Estimates, from a fitted model

# ML-estimated average atomic volume [Å³ per atom]; ML-estimated total thermal conductivity [W/(m K)]; ML-estimated bulk modulus [GPa]; ML-estimated Debye characteristic temperature [K]; ML-estimated tensile modulus [GPa]
CH₅MoNO₈Te₂ 12.51 1.20 23 234 27.2
Mg3Si4Rh12 13.78 18.5 200 379 224
Ba₂Zn₃As₂O₁₄Te₂ 14.97 1.13 51 294 70
AsP₂ClF₁₀ (Pbca, no. 61) 16.57 0.92 9 180 12.8
Li₂BaPCO₅ 12.19 1.87 59 412 85
CuYbSbO₅ 11.92 4.22 150 420 173
Cr₂H₄InLiO₁₀ 11.11 2.11 39 359 52
KCdSb 31.9 1.64 25 180 34.7
In₃BrO₄ 15.67 4.89 100 313 106
NbCe₃TeO₉ 14.61 1.42 100 360 125
K₅SiAs₃ 31.1 0.95 20 196 23.5
InNiLi₂ 14.99 80 61 299 66
YFeNaO₃ 12.59 2.56 110 459 136
Bi₂Er₂Br₂O₅ 17.72 1.22 69 243 80
ScRbBN₂HO₉ 12.52 1.49 35 366 49.8
Sr₂Mn₀.₉V₀.₁FeO₅.₅ 12.04 3.62 150 470 183
Ti₂NSe 13.27 15.6 170 536 240
Os₂P (Pnma, no. 62) 13.50 15.2 310 358 297
Sm₁₅B₈N₂₅ 13.41 3.51 140 390 150
GeH₄Cl₂O₂ 15.14 1.46 11 216 16.4
C₇H₄Cl₄FVO 14.92 2.12 12 225 17.0
tau-boride Ni₂₁Nb₂B₆ 10.01 16.5 230 450 258
Sr6Fe23 (Fm-3m) 16.73 11.9 79 292 97
K2Co2Mn2S2O11 13.24 1.91 54 378 69